BaYF₅ (P4/mmm, #123) by ML-r²SCAN -> strongest infrared line's intensity 691 km/mol